Estimates for ideal, clean interfaces

At the ML-r2SCAN+rVV10 level, TiTc(110) grown on Nb2AlC(0001) shows an ideal work of separation of 5.38 J m⁻².